## Ba3Pd2Sn4 (space group C2/m)
ML-r²SCAN results
Im ε_inter at ħω = 1.5 eV: 15.5